Ca2CuO2 (P-1)
functional: ML-DFT (r2SCAN)
shear modulus: 42.7 GPa

Ir2Si3 (Pbcn)
functional: ML-DFT (r2SCAN)
shear modulus: 112 GPa

MoLaN3 (P31c, trigonal)
functional: ML-DFT (r2SCAN)
shear modulus: 48.0 GPa

Ag2HfTe3 (Cc)
functional: ML-DFT (r2SCAN)
shear modulus: 13.9 GPa